Properties predicted by machine learning (not simulated directly):

Calculations on CoSb2F12 (cobalt(II) hexafluoroantimonate) (space group P-1, No. 2) with ML-r²SCAN+U shifted to the HSE06 gap yield a double refraction for 589 nm light of 0.0078.
With ML-r²SCAN+U shifted to the HSE06 gap, we obtain for Ba3CMo2O9 (space group C2/m, No. 12) a double refraction for 589 nm light of 0.43.
Calculations on (NH4)2HPO4 (space group P21/c) with ML-r²SCAN+rVV10 shifted to the HSE06 gap yield a double refraction for 589 nm light of 0.0197.
Calculations on CsCl3 (space group Pnma, No. 62) with ML-r²SCAN+rVV10 shifted to the HSE06 gap yield a double refraction for 589 nm light of 0.70.
With ML-r²SCAN+rVV10 shifted to the HSE06 gap, we obtain for TlSrInCl6 (space group P312, No. 149) a double refraction for 589 nm light of 0.0123.
With ML-r²SCAN+rVV10 shifted to the HSE06 gap, we obtain for Rb2K2ZrPo4 (space group P21/c, No. 14) a double refraction for 589 nm light of 0.079.
With ML-r²SCAN shifted to the HSE06 gap, we obtain for AgBiO(SeO4) (space group C2/c, No. 15) a double refraction for 589 nm light of 0.246.
Calculations on Mg2RhTaO6 (space group P21/c, No. 14) with ML-r²SCAN shifted to the HSE06 gap yield a double refraction for 589 nm light of 0.053.
With ML-r²SCAN+rVV10 shifted to the HSE06 gap, we obtain for Rb2Np2ZrSe6 (space group C2/m, No. 12) a double refraction for 589 nm light of 0.89.
With ML-r²SCAN shifted to the HSE06 gap, we obtain for Li2GeZnO4 (space group P2/m, No. 10) a double refraction for 589 nm light of 0.048.
With ML-r²SCAN shifted to the HSE06 gap, we obtain for Gd2MgS4 (space group Cmc21) a double refraction for 589 nm light of 0.062.
Calculations on ThOS (thorium oxysulfide) (space group P4/nmm, No. 129) with ML-r²SCAN shifted to the HSE06 gap yield a double refraction for 589 nm light of 0.068.
Calculations on C3H5ClFe2N4S (space group C2/c, No. 15) with ML-r²SCAN+rVV10 shifted to the HSE06 gap yield a double refraction for 589 nm light of 0.27.
With ML-r²SCAN+rVV10 shifted to the HSE06 gap, we obtain for ordered CsKPS3 (space group C2/m, No. 12) a double refraction for 589 nm light of 0.090.
With ML-r²SCAN+U shifted to the HSE06 gap, we obtain for YCoTeO6 (space group P-31c, No. 163) a double refraction for 589 nm light of 0.105.
With ML-r²SCAN+U shifted to the HSE06 gap, we obtain for TiTc(AsO4)2 (space group C2/m, No. 12) a double refraction for 589 nm light of 0.251.
With ML-r²SCAN+rVV10 shifted to the HSE06 gap, we obtain for Ba6Ra3Ge2S17 (space group P-1, No. 2) a double refraction for 589 nm light of 0.051.
Calculations on RbTiIO6 (space group P312, No. 149) with ML-r²SCAN shifted to the HSE06 gap yield a double refraction for 589 nm light of 0.143.
Calculations on GeGa2I4Br4 (space group C2/m, No. 12) with ML-r²SCAN+U+rVV10 shifted to the HSE06 gap yield a double refraction for 589 nm light of 0.159.
Calculations on C3H11N6O3AsS2 (space group P-1) with ML-r²SCAN+rVV10 shifted to the HSE06 gap yield a double refraction for 589 nm light of 0.247.
With ML-r²SCAN+U shifted to the HSE06 gap, we obtain for Ba2Co(SeO3)2Cl2 (space group Pnnm, No. 58) a double refraction for 589 nm light of 0.077.
Calculations on Rb2TbGaSn4O12 (space group C2/c, No. 15) with ML-r²SCAN shifted to the HSE06 gap yield a double refraction for 589 nm light of 0.039.
With ML-r²SCAN+U shifted to the HSE06 gap, we obtain for Co4O5F3 (space group P-1, No. 2) a double refraction for 589 nm light of 1.28.
Calculations on BNbO4 (space group C2/c) with ML-r²SCAN shifted to the HSE06 gap + spin-orbit coupling yield a double refraction for 589 nm light of 0.125.